According to ML-r²SCAN+rVV10, bilayer SiTe2 (remark: this method failed a lab check) has a work of separation W_sep of 0.30 J/m^2.

According to an ML model of a dielectric-dependent hybrid + SOC, the PbTiO3/Ba0.5Pb0.5Hf0.75Sn0.25O3 interface, strained to PbTiO3 (001) (remark: this method failed a lab check) has a band offset CBM(second layer) − CBM(first layer) of 1.2 eV.

At the ML-DFT-HSE06 level, a (100)-oriented half-Heusler TiPdGe surface (from the bulk band edges) shows an ionization energy of 4.6 eV.

According to ML-r²SCAN+rVV10 with HSE06 band edges, the anti-ThCr2Si2-type La2BiO2(101)/rhombohedral BiI3(0001) interface (remark: this method failed a lab check) has a Schottky barrier Φn of -0.2 eV.

At the ML-DFT-r2SCAN level, the carbon–terbium anti-site defect pair in C9H10NO9Tb (space group P-1) (charge: 0) shows a total energy change on exchanging the positions of two nearby atoms of 4.3 eV.

According to ML-DFT-r2SCAN, the bismuth–silicon anti-site defect pair in orthorhombic bismuth metasilicate (space group Cmc21) (charge: 0) has a total energy change on exchanging the positions of two nearby atoms of 2.5 eV.

At the ML-DFT-r2SCAN level, amorphous SiO2/HfO2 with a mixed-oxide dipole layer (50% Nd, 50% Mg) (remark: a learned potential made the glass; this method failed a lab check; the HfO2 is largely crystalline) shows a threshold voltage shift of -0.49 V.

At the ML-DFT-r2SCAN level, a (10-12)-oriented Zr5CuSn3 surface (space group P63/mcm) shows a work function φ of 3.9 eV.

At the ML-DFT-r2SCAN level, Ba3CdIrO6 (space group C2/c) (remark: without LO-TO splitting) shows a highest optical phonon frequency at Γ of 591 cm⁻¹.

According to ML-DFT-r2SCAN, VCo47Ga16 (space group Fmm2) has an E_f of -0.1 eV atom⁻¹.

At the ML-DFT-r2SCAN level, a dilute Sb solute in Pt (space group Fm-3m) shows a solution enthalpy referenced to the pure solute element of -0.6 eV.

According to ML-DFT-r2SCAN, La4N3I (space group P31m) has a bulk elastic modulus of 82 GPa.